Surrogate-model predictions for materials that may not exist (not simulated directly)

ordered Sr2Sn0.5Ge0.5 [R-3m] was studied in ML-HSE06 hybrid DFT, where its predicted energy band gap equals 0.62 eV. Within ML-r2SCAN meta-GGA, Ti2V2GaAlC2 [P-6m2] is found to have a predicted energy band gap of 0.00 eV. F on O's site in InGaO3 [R-3] was studied in ML-HSE06 hybrid DFT (remark: further charges may be stable), where its trap level Et − Ev (+1/0) equals 3.42 eV. Within an ML model of the study of a defect (r2SCAN+rVV10, against HSE06's band edges), the point defect H_i in ordered Mg0.25Cd0.75S [I-42m] (remark: further charges may be stable) is found to have a defect formation energy at mid-gap under the most favorable growth conditions of 1.39 eV.